Estimates for ideal, clean interfaces

cubic La(111) on a Hf₂Te(100) substrate was studied in surrogate r2SCAN+rVV10, where its work of separation equals 1.89 J/m².